Predictions of a model fitted to DFT for materials that may not exist (not calculations):

When Rb3AsSe16 (Fd-3) is calculated with ML-r2SCAN+rVV10, the pressure coefficient of the band gap dE_g/dP is -48 meV/GPa. When ScSeTiY (Pm, No. 6) is calculated with ML-DFT-r2SCAN, the interband contribution to ε_2 at 3 eV is 10.1.